Machine-learning estimates, not calculations

4H-carborundum, Cl_{i}–C_{Si} complex by ML-estimated HSE06 => binding energy E_b ((C_{Si}-Cl_{i}) (q = -1) formed from C_{Si} (q = 0) + Cl_{i} (q = -1), energy cost of separating the pair) 0.92 eV